Predictions of a model fitted to DFT for known or invented materials.

Calculations on Ca$_2$InRh$_3$Zn$_4$ (P$\bar{4}$m2) with ML-r2SCAN yield a longitudinal elastic wave velocity (v$_l$) of 4.22 km/s.